Rough figures, taken from calculations and perturbed at random.

Note on a H interstitial adjacent to a H interstitial (H_{i}–H_{i}) in GaN: pairing energy for neutral pair from neutral constituents (positive if bound) with approximate hybrid DFT (HSE06) is 2.6 eV.
Note on F_{i} diffusion in Si (-1 charge state): migration energy (E_m) for three-dimensional transport with approximate DFT (r2SCAN) is about 0.4 eV.
The table lists the approximate r²SCAN+rVV10 with HSE06 band edges ΔE_c (MoSi2N4 relative to PtSe2) for MoSi2N4/PtSe2 bilayer as about 0.3 eV.
The entry for sample 4 of an amorphous Ti0.33Si0.67 contact to Si with C inserted in a void within the film (site 1, without neighbours) records the approximate r²SCAN (VASP, relaxed, force limit: 0.01) change in electron barrier height (ΔΦ_B,n) as -0.16 eV.
Going by approximate HSE06 + spin-orbit coupling, the ΔE_c (In0.6875Al0.3125As0.6875P0.3125 relative to InP) for the InP/In0.6875Al0.3125As0.6875P0.3125 heterojunction on InP(001) should be 0.1 eV.
Applied to Nb5N6(0001) on top of ScSe(100), approximate r²SCAN+rVV10 gives the work of separation W_sep as about 1.1 J m⁻².
For substitutional Hf on the Y site adjacent to substitutional N on the O site (Hf_{Y}–N_{O}) in bixbyite Y2O3, approximate hybrid DFT (HSE06) gives the (-/0) acceptor level below the conduction band as 0.74 eV.
